# Output of a DFT surrogate for materials that may not exist (not simulated directly)

[ML-r²SCAN] Nb2CoIrGe2 (Pm), Ir and Ge on each other's sites, charge: 0: E_f (close antisite pair) = 2.57 eV
[ML-r²SCAN+rVV10] rhombohedral ScSb₃S₆ (R3̄m), Sb and Sc on each other's sites, charge: 0: E_f (close antisite pair) = 0.12 eV
[ML-r²SCAN] tetragonal Tb₂Ni₂Pb (P4/mbm), Pb and Ni on each other's sites, charge: 0: E_f (close antisite pair) = 1.71 eV
[ML-r²SCAN] triclinic barium germanate (P1̄), Ge and Ba on each other's sites, charge: 0: E_f (close antisite pair) = 4.70 eV